Estimated by a model fitted to DFT

Formula; System; Theory; Remark; Result
hexagonal gallium(III) nitride; complex of a substitutional Be impurity at the Ga site and a substitutional Mo impurity at the Ga site (Be_{Ga}–Mo_{Ga}); ML-predicted HSE06; shallow levels aren't counted; trap level E_t − E_v (+2/+1) 1.28 eV
zinc-blende gallium(III) phosphide; Y_{i} migration, triply positive; ML-predicted r2SCAN; -; migration barrier 1.64 eV